# Learned estimates of DFT results for materials that may not exist (not simulated directly)

Calculations on interstitial H in Ca3Ge2S2 (R-3m) (in the growth that favours it most) with ML-r²SCAN+rVV10 with HSE06 band edges (remark: further charges may be stable) yield a formation energy with Fermi level in mid gap of 1.06 eV.
Calculations on RuGa on ZnTe(001) with ML-r2SCAN meta-GGA yield an interface energy of 0.87 J/m².
With ML-r2SCAN meta-GGA, we obtain for orthorhombic Ti4Mo2N3S3 (Pmm2, no. 25) a plasma frequency of 3.07 eV.
Calculations on the Al0.5Ga0.5As0.9375P0.0625/In0.25Al0.125Ga0.625As heterojunction grown on GaAs0.3125Sb0.6875(001) with ML-HSE06 + SOC (remark: this method failed a lab check) yield an electron barrier from the first layer into the second of -0.48 eV.
Calculations on amorphous Si24H41N21C14 at 2.952 g/cm³ with ML-r²SCAN+rVV10 (remark: a learned potential made the glass) yield a formation energy of -0.31 eV/atom.
Calculations on TiCu on top of Ga2AsP(110) with ML-r2SCAN meta-GGA yield an interface energy of -0.25 J/m².
With ML-r²SCAN+rVV10, we obtain for monoclinic C10H16O (P21, no. 4) an electron effective mass of 5.2 m_e.
Calculations on the (100) monoclinic Pt3Au5 surface (Cm, no. 8) with ML-GGA-PBEsol yield a work function of 5.45 eV.
With ML-r²SCAN with HSE06's shift, we obtain for amorphous Hf66Al19Si15 oxide (remark: a learned potential made the glass; this method failed a lab check) a predicted Tauc gap of 5.70 eV.
With ML-HSE06 hybrid DFT, we obtain for amorphous Se46Ta38Mg16 oxynitride with 33% N (remark: a learned potential made the glass) a predicted gap with tail states of 3.16 eV.
With ML-r²SCAN+rVV10 with HSE06 band edges, we obtain for monolayer Bi2Se3 on Co(10-10) (remark: this method failed a lab check) an electron barrier of -0.58 eV.
With ML-r2SCAN meta-GGA, we obtain for orthorhombic GdThCo8Ga2 (Pmm2, no. 25) a plasma frequency of 2.67 eV.